crystal  theory  remark  Schottky barrier Φn [eV]
monolayer PdSe2/RhTe2  ML-r2SCAN+rVV10 with HSE06 band edges  this method failed a lab check  1.22
monolayer PtSe2 on RuAl(110)  ML-r2SCAN+rVV10 with HSE06 band edges  this method failed a lab check  1.11